Learned estimates of DFT results for materials that may not exist (not simulated directly)

ML-r²SCAN+rVV10 gives a-Al25.7La18.6O34N21.7 (remark: a learned potential made the glass) a formation energy of -2.63 eV/atom.
ML-r²SCAN+rVV10 predicts that amorphous 49.6Lu2O3·34.7SiO2·15.7Ga2O3 (remark: a learned potential made the glass) has a formation energy of -3.27 eV/atom.
ML-r²SCAN+rVV10 gives amorphous Si77H23 at 2.286 g/cm³ (remark: a learned potential made the glass) a formation energy of 0.25 eV/atom.
ML-r²SCAN predicts that amorphous Co73Cr16Hf11 (remark: a learned potential made the glass) has a formation energy of 0.12 eV/atom.
ML-r²SCAN+rVV10 predicts that amorphous 76.5SnO2·17.6Al2O3·5.9GeO2 (remark: a learned potential made the glass) has a formation energy of -2.12 eV/atom.
ML-r²SCAN+rVV10 predicts that amorphous 46Ta2O5·38TiO2·16.1SiO2 (remark: a learned potential made the glass) has a formation energy of -3.08 eV/atom.
ML-r²SCAN+rVV10 gives amorphous Bi74Y21Al5 oxynitride with 18% N (remark: a learned potential made the glass) a formation energy of -1.71 eV/atom.
ML-r²SCAN+rVV10 predicts that amorphous 81La2O3·14Lu2O3·5Nb2O5 (remark: a learned potential made the glass) has a formation energy of -3.66 eV/atom.
ML-r²SCAN+rVV10 predicts that amorphous B60Cu40 oxide (remark: a learned potential made the glass) has a formation energy of -2.04 eV/atom.
ML-r²SCAN+rVV10 predicts that amorphous Ba0.89Al0.11O0.948N0.071 (remark: a learned potential made the glass) has a formation energy of -2.69 eV/atom.
ML-r²SCAN+rVV10 predicts that amorphous 25.4Ta2O5·24.6Al2O3·36.1ZrO2·13.9Y2O3 (remark: a learned potential made the glass) has a formation energy of -3.37 eV/atom.
ML-r²SCAN+rVV10 gives amorphous Zr40Ba29Si27Ti4 oxide (remark: a learned potential made the glass) a formation energy of -3.40 eV/atom.
ML-r²SCAN+rVV10 gives amorphous Hf61Ba36La3 oxide (remark: a learned potential made the glass) a formation energy of -3.58 eV/atom.
ML-r²SCAN+rVV10 gives amorphous Si60C21H19 (ρ = 2.205 g/cm³) (remark: a learned potential made the glass) a formation energy of 0.19 eV/atom.
ML-r²SCAN+rVV10 gives amorphous 78Al2O3·22Bi2O3 (remark: a learned potential made the glass) a formation energy of -2.80 eV/atom.
ML-r²SCAN+rVV10 predicts that amorphous Ge54Te13Se33 (remark: a learned potential made the glass) has a formation energy of -0.04 eV/atom.
ML-r²SCAN+rVV10 predicts that amorphous B0.59Si0.41O1.393N0.208 (remark: a learned potential made the glass) has a formation energy of -2.44 eV/atom.
ML-r²SCAN+rVV10 gives amorphous Ti0.93B0.07O1.174N0.527 (remark: a learned potential made the glass) a formation energy of -2.61 eV/atom.
ML-r²SCAN+rVV10 predicts that amorphous Bi0.66Hf0.27Al0.07O0.654N0.654 (remark: a learned potential made the glass) has a formation energy of -1.46 eV/atom.
ML-r²SCAN+rVV10 predicts that amorphous Hf38As28Se34 (remark: a learned potential made the glass) has a formation energy of -1.06 eV/atom.
ML-r²SCAN+rVV10 gives amorphous Fe32Si33B35 (ρ = 2.383 g/cm³) (remark: a learned potential made the glass) a formation energy of 0.19 eV/atom.
ML-r²SCAN+rVV10 gives amorphous Ta22W6C62H10 (ρ = 2.643 g/cm³) (remark: a learned potential made the glass) a formation energy of 0.24 eV/atom.
ML-r²SCAN+rVV10 predicts that amorphous 70.1SnO2·29.9Sc2O3 (remark: a learned potential made the glass) has a formation energy of -2.62 eV/atom.
ML-r²SCAN+rVV10 predicts that amorphous Sb4P3Se93 (remark: a learned potential made the glass) has a formation energy of 0.07 eV/atom.